These calculated values have been blurred a little, so none is exact

When C replacing an O atom in polar orthorhombic HfO2 (Pca21) is calculated with approximate HSE06, the transition level above valence band (-1/-2) is 3.04 eV.